Surrogate-model predictions

MgAg(100) on top of Sn(110)
functional: surrogate r2SCAN+rVV10
ideal work of separation: 1.53 J/m^2

ZrN(100) on top of MoSe2(0001)
functional: surrogate r2SCAN+rVV10
remark: this method failed a lab check: work of separation
ideal work of separation: 0.89 J/m^2

CuS2(110) on top of tetragonal BaTiO3(210)
functional: surrogate r2SCAN+rVV10
remark: this method failed a lab check: work of separation
ideal work of separation: 0.83 J/m^2